At the ML-DFT-r2SCAN level, Zn in the Al matrix (T = 800 K) shows a free energy of grain boundary segregation of -0.2 eV.

According to ML-DFT-r2SCAN, Tl in the Cu matrix (T = 900 K) has a free energy of grain boundary segregation of -0.7 eV.

According to ML-DFT-r2SCAN, Sc in the Cu matrix (T = 900 K) has a free energy of grain boundary segregation of -0.8 eV.

At the ML-DFT-r2SCAN level, Cd in the Cu matrix (T = 850 K) shows a free energy of grain boundary segregation of -0.5 eV.

At the ML-DFT-r2SCAN level, Te in the Ru matrix (T = 900 K) shows a free energy of grain boundary segregation of -1.0 eV.

According to ML-DFT-r2SCAN, Be in Cu at 800 K has a free energy of grain boundary segregation of -0.4 eV.

At the ML-DFT-r2SCAN level, V in the Ta matrix (T = 500 K) shows a free energy of grain boundary segregation of -0.4 eV.

At the ML-DFT-r2SCAN level, Sr dissolved in Co (hcp) at 850 K shows a free energy of grain boundary segregation of -1.8 eV.

At the ML-DFT-r2SCAN level, Sn in Mo at 650 K shows a free energy of grain boundary segregation of -0.9 eV.

According to ML-DFT-r2SCAN, Be in Pt at 500 K has a free energy of grain boundary segregation of -0.4 eV.

At the ML-DFT-r2SCAN level, In in the Ta matrix (T = 700 K) shows a free energy of grain boundary segregation of -0.4 eV.

At the ML-DFT-r2SCAN level, Rh in the Al matrix (T = 500 K) shows a free energy of grain boundary segregation of -0.5 eV.